Surrogate-model predictions for possibly hypothetical materials

IrPt3Al2 (space group Pmma) by ML-r2SCAN meta-GGA => bulk elastic modulus 245 GPa
La4Ce3Te (space group I4/mmm) by ML-DFT (PBEsol) => G 21.4 GPa
Si0.0625Ge0.9375/Si0.96875Sn0.03125 on GaAs(110) by ML-HSE06 + SOC (remark: this method failed a lab check) => E_v(Si0.0625Ge0.9375) - E_v(Si0.96875Sn0.03125) 0.50 eV
Pd6SiAs2 (space group P-62m) by ML-r2SCAN meta-GGA => ΔE_f -0.47 eV atom⁻¹